Estimated by a model fitted to DFT

Crystal; Space group; Case; Functional; Remark; Result
diamond (C); -; single Cl interstitial and a single N atom replacing C on neighbouring sites; surrogate HSE06; shallow levels aren't counted; +1/0 thermodynamic level below the CBM 3.34 eV
orthorhombic Si2N2O; -; vacant N site adjacent to Lu occupying one Si site; ML-estimated HSE06; shallow levels aren't counted; ε(-1/-2) referenced to the valence band edge 4.84 eV
Ru; P63/mmc; Cr_Ru + V_Ru complex, hcp; estimated r2SCAN; -; energy barrier for diffusion (excluding formation) 2.16 eV
B4 ZnO; -; complex of Ge substituting for Zn and P at a Zn site; ML-predicted HSE06; -; pair binding energy at total charge +5 -2.15 eV
4H-SiC; -; Mg_Si-N_i pair; ML-estimated HSE06; -; binding energy of the -1 complex 1.82 eV
fluorite CaF2; -; Ge atom occupying a Ca site paired with Nb in place of one Ca atom; ML-estimated HSE06; shallow levels aren't counted; ε(+5/+4) referenced to the valence band edge 2.67 eV
wurtzite AlN; P63mc; Mn on Al's site next to S on N's site; estimated HSE06; -; reaction energy gain for Mn_Al(-1) + S_N(+1) → Mn_Al–S_N(0) 1.03 eV
CoSi2; Fm-3m; vacancy-mediated carbon diffusion, fluorite-type, on Co's site, paired with a vacancy of Co; estimated r2SCAN; -; diffusion barrier 3.13 eV